Estimates for ideal, clean interfaces

Pnnm PtGe2(010) on Cmm2 V2MoO8(010) by surrogate r2SCAN+rVV10 (remark: this method failed a lab check: work of separation) => work of interfacial separation 1.24 J m-2
I4/mcm Ir3Si(001) on I-42d CaGeN2(110) by surrogate r2SCAN+rVV10 (remark: this method failed a lab check: work of separation) => work of interfacial separation 2.66 J m-2
Td-WTe2 (001)/tetragonal HfO2 (100) by surrogate r2SCAN+rVV10 (remark: this method failed a lab check: work of separation) => work of interfacial separation 0.41 J m-2
Pt(001) on B-ended ScB2(11−21) (aluminium diboride structure) by surrogate r2SCAN+rVV10 (remark: this method has passed no lab check, and failed one on pairs that react) => work of separation (WoS) 5.11 J m-2